Output of a DFT surrogate for possibly hypothetical materials (not first-principles results):

1. Na₂PtO₂ (010) on PtP₂ (100): ML-r2SCAN+rVV10 with HSE06 band edges valence offset (film less substrate) -0.6 eV
2. Ga₂Ag₃Pt₃ (Pm3̄m): ML-r²SCAN phonon-limited resistivity at 300 K 12 μΩ cm